These calculated values have been blurred a little, so none is exact

At the approximate hybrid DFT (HSE06) level, C on O's site next to C on Si's site in alpha-quartz SiO2 [P3221] (remark: C_O–C_Si(+4) may not be converged; the host may rearrange around C_O–C_Si(+4)) shows a trap level Et − Ev (2+/4+) of -0.02 eV.
At the approximate hybrid DFT (HSE06) level, lanthanum at the hafnium position adjacent to lanthanum at the hafnium position in polar orthorhombic HfO2 [Pca21, #29] (remark: the host may rearrange around La_Hf–La_Hf(+2); the host may rearrange around La_Hf–La_Hf(+1)) shows a trap level Et − Ev (+/2+) of 0.9 eV.
At the approximate hybrid DFT (HSE06) level, a gallium-on-zinc antisite adjacent to a zinc monovacancy in GaInO4Zn [P2/m, #10] (ordered alloy phase) (remark: the host may rearrange around v_Zn(0)) shows a pairing energy for neutral defects (energy cost of separating the pair) of 2.2 eV.
According to approximate hybrid DFT (HSE06), gallium at the indium position adjacent to an indium monovacancy in c-In2O3 has a trap level Et − Ev (3−/−) of 2.15 eV.
At the approximate hybrid DFT (HSE06) level, magnesium at the hafnium position adjacent to silicon at the hafnium position in HfO4Zr [Pc, #7] (ordered alloy phase) (remark: the host may rearrange around Mg_Hf–Si_Hf(+1); a lower state of Mg_Hf–Si_Hf(+1) may be missing; the host may rearrange around Mg_Hf–Si_Hf(0)) shows a trap level Et − Ev (0/+) of 0.85 eV.
According to approximate hybrid DFT (HSE06), In vacancy in zinc-blende InP [F-43m] (remark: v_In can rearrange into a lower defect) has a trap level Et − Ev (3−/2−) of 0.76 eV.
According to approximate hybrid DFT (HSE06), aluminum at the magnesium position adjacent to scandium at the magnesium position in rock-salt MgO (remark: at or just beyond a band edge in HSE06) has a trap level Et − Ev (0/+) of 6.77 eV.
According to approximate hybrid DFT (HSE06), boron at the aluminum position adjacent to a nitrogen monovacancy in wurtzite AlN (remark: B_Al–v_N(-3) can rearrange into a lower defect; B_Al–v_N can rearrange into a lower defect) has a trap level Et − Ev (3−/−) of 4.82 eV.
At the approximate hybrid DFT (HSE06) level, Mg on Cu's site next to N on O's site in Cu2O [Pn-3m] (remark: Mg_Cu–N_O(+1) has rearranged away from the named sites; Mg_Cu–N_O(0) has rearranged away from the named sites) shows a donor ionization energy (0/+) of 2.05 eV.
According to approximate hybrid DFT (HSE06), migration of the C(O)–V(O) pair in rhombohedral LiO3Ta [R3c, #161] (charge state 0) (remark: The lowest form's or the saddle's largest moves, in the smaller cell and then in HSE06, add up to over 0.8 Å, so HSE06's value is less sure) has an Em in the (0 0 1) plane of 1.93 eV.
According to approximate hybrid DFT (HSE06), a substitutional gold dopant in diamond cubic Si has a trap level Et − Ev (0/+) of 0.37 eV.
At the approximate hybrid DFT (HSE06) level, magnesium at the silicon position adjacent to the oxygen interstitial in beta-N4Si3 [P63/m, #176] (remark: Mg_Si–O_i(+1) can rearrange into a lower defect; Mg_Si–O_i can rearrange into a lower defect) shows a pairing energy for EF at the VBM (energy cost of separating the pair) of 1.37 eV.
According to approximate hybrid DFT (HSE06), chlorine at the oxygen position adjacent to a zinc monovacancy in wurtzite OZn [P63mc, #186] has an acceptor ionization energy (−/0) of 0.63 eV.
At the approximate hybrid DFT (HSE06) level, an arsenic-on-gallium antisite adjacent to tellurium at the arsenic position in zinc-blende AsGa [F-43m, #216] shows a pairing energy for As(Ga)^{0} + Te(As)^{+} → (As(Ga)–Te(As))^{+} (energy cost of separating the pair) of 0.5 eV.
According to approximate hybrid DFT (HSE06), rhenium at the molybdenum position adjacent to a sulfur monovacancy in 2H-MoS2 (remark: the donor level of Re_Mo is probably too deep) has a pairing energy for Re(Mo)^{+} + V(S)^{0} → (Re(Mo)–V(S))^{+} (energy cost of separating the pair) of -0.17 eV.
According to approximate hybrid DFT (HSE06), germanium at the aluminum position adjacent to lanthanum at the aluminum position in α-Al2O3 [R-3c, #167] has a trap level Et − Ev (+/2+) of 0.58 eV.
According to approximate hybrid DFT (HSE06), germanium at the silicon position adjacent to a silicon monovacancy in 4H-CSi [P63mc, #186] (remark: Ge_Si–v_Si(0) can rearrange into a lower defect; Ge_Si–v_Si can rearrange into a lower defect; v_Si can rearrange into a lower defect) has a pairing energy for Ge(Si)^{0} + V(Si)^{0} → (Ge(Si)–V(Si))^{0} (energy cost of separating the pair) of 0.13 eV.
According to approximate hybrid DFT (HSE06), Li on Zn's site next to a vacancy of Se in zinc-blende ZnSe [F-43m] has a pairing energy for EF at the VBM (energy cost of separating the pair) of 0.71 eV.
According to approximate hybrid DFT (HSE06), hafnium at the zirconium position adjacent to a zirconium monovacancy in baddeleyite (O2Zr) (remark: Hf_Zr–v_Zr can rearrange into a lower defect; v_Zr can rearrange into a lower defect) has a pairing energy for Hf(Zr)^{0} + V(Zr)^{4-} → (Hf(Zr)–V(Zr))^{4-} (energy cost of separating the pair) of -0.24 eV.
According to approximate hybrid DFT (HSE06), P on Ge's site next to P on Ge's site in α-quartz GeO2 [P3121] (remark: the host may rearrange around P_Ge–P_Ge(0)) has a trap depth Ec − Et (0/2+) of 0.97 eV.
According to approximate hybrid DFT (HSE06), migration of the Zn(Al)–V(Al) pair in zinc-blende AlAs [F-43m, #216] (charge state -4) (remark: The guest and the vacancy have formal charges of one sign, so they may repel, and be kept together only by the definition) has a migration energy (Em) for three-dimensional transport of 1.64 eV.
At the approximate hybrid DFT (HSE06) level, magnesium at the scandium position adjacent to nitrogen at the oxygen position in C-type O3Sc2 (remark: Mg_Sc–N_O(+4) can rearrange into a lower defect; the host may rearrange around Mg_Sc–N_O(+4)) shows a trap level Et − Ev (3+/4+) of 0.83 eV.
According to approximate hybrid DFT (HSE06), arsenic at the nitrogen position adjacent to a nitrogen monovacancy in hexagonal GaN has a pairing energy for EF at the VBM (energy cost of separating the pair) of 0.07 eV.
According to approximate DFT (r2SCAN), Ag migration by the interstitial mechanism in LaAlO3 [R-3c] (rhombohedral, charge +2, unpaired electrons: 1) has a migration energy (Em) for three-dimensional transport of 1.74 eV.
At the approximate hybrid DFT (HSE06) level, Al on Si's site next to B on Si's site in Si2N2O [Cmc21] shows a pairing energy for Al(Si)^{-} + B(Si)^{-} → (Al(Si)–B(Si))^{2-} (energy cost of separating the pair) of -0.22 eV.
According to approximate hybrid DFT (HSE06), calcium at the gallium position adjacent to the lithium interstitial in β-Ga2O3 has a pairing energy for Ca(Ga)^{-} + Li(i)^{+} → (Ca(Ga)–Li(i))^{0} (energy cost of separating the pair) of 1 eV.
According to approximate hybrid DFT (HSE06), a substitutional silicon dopant adjacent to a substitutional silicon dopant in C [Fd-3m, #227] has a trap level Et − Ev (2−/0) of 5.4 eV.
At the approximate hybrid DFT (HSE06) level, P on Te's site next to a vacancy of Zn in ZnTe [F-43m] (remark: P_Te–v_Zn can rearrange into a lower defect) shows a pairing energy for neutral defects (energy cost of separating the pair) of 0.14 eV.
At the approximate hybrid DFT (HSE06) level, F on O's site next to N on O's site in hexagonal La2O3 [P-3m1] (remark: F_O–N_O(+3) has rearranged away from the named sites; the host may rearrange around F_O–N_O(+3); F_O–N_O(+2) has rearranged away from the named sites; the host may rearrange around F_O–N_O(+2)) shows a trap level Et − Ev (2+/3+) of 1.78 eV.
At the approximate hybrid DFT (HSE06) level, phosphorus at the silicon position adjacent to titanium at the hafnium position in zircon-type HfO4Si shows a pairing energy for P(Si)^{+} + Ti(Hf)^{-} → (P(Si)–Ti(Hf))^{0} (energy cost of separating the pair) of 0.4 eV.